Crystal	Method	Φ$_{Bn}$ [eV]
Al(111)/KMgF$_3$(110) interface	ML-r²SCAN+rVV10 with HSE06 band edges	2.5
Al3Sc(111) on YVO4(110) (zircon structure)	ML-r²SCAN+rVV10 with HSE06 band edges	0.3
TiAl(101)/Mg$_2$SiO$_4$(100) interface	ML-r²SCAN+rVV10 with HSE06 band edges	2.6
Bi(0001)/LaAlO$_3$(11$\bar{2}$0) interface	ML-r²SCAN+rVV10 with HSE06 band edges	1.8
W(110)/diamond-type C(001) interface	ML-r²SCAN+rVV10 with HSE06 band edges	4.2
TiN(001)/YAlO$_3$(100) interface	ML-r²SCAN+rVV10 with HSE06 band edges	2.5
NiAl(110)/CaSnO$_3$(001) interface	ML-r²SCAN+rVV10 with HSE06 band edges	0.5
Au(001)/AlN(10$\bar{1}$0) interface	ML-r²SCAN+rVV10 with HSE06 band edges	3.4
Ta(110)/Ti-terminated PbTiO$_3$(100) interface	ML-r²SCAN+rVV10 with HSE06 band edges	0.3
Rh(111) on WO3(−101) (monoclinic tungsten trioxide structure)	ML-r²SCAN+rVV10 with HSE06 band edges	0.1
CuAu(101) on Y2Si2O7(110) (thortveitite structure)	ML-r²SCAN+rVV10 with HSE06 band edges	2.9
Cr(110)/YAlO$_3$(010) interface	ML-r²SCAN+rVV10 with HSE06 band edges	3.4
Na(110)/baddeleyite-type ZrO$_2$($\bar{1}$11) interface	ML-r²SCAN+rVV10 with HSE06 band edges	0.5
NiAl(110) on ScN(001) (rock salt structure)	ML-r²SCAN+rVV10 with HSE06 band edges	-0.2
Ru(0001)/CaF$_2$(111) interface	ML-r²SCAN+rVV10 with HSE06 band edges	3.8
CuZn(110)/Li$_2$CO$_3$(001) interface	ML-r²SCAN+rVV10 with HSE06 band edges	4.1
Mo(110)/LiYF$_4$(101) interface	ML-r²SCAN+rVV10 with HSE06 band edges	3.7
Ca(111)/Bi$_2$O$_3$($\bar{1}$01) interface	ML-r²SCAN+rVV10 with HSE06 band edges	0.9
Pb(001)/Ta$_2$O$_5$(100) interface	ML-r²SCAN+rVV10 with HSE06 band edges	0.4
Pd(001)/LaInO$_3$(100) interface	ML-r²SCAN+rVV10 with HSE06 band edges	2.0
Fe(110)/LaAlO$_3$(10$\bar{1}$4) interface	ML-r²SCAN+rVV10 with HSE06 band edges	1.3
Os(0001)/Sb$_2$O$_3$(100) interface	ML-r²SCAN+rVV10 with HSE06 band edges	1.3
Pd(111) on CaO(001) (rock salt structure)	ML-r²SCAN+rVV10 with HSE06 band edges	3.2
Ga(010)/KBr(001) interface	ML-r²SCAN+rVV10 with HSE06 band edges	3.1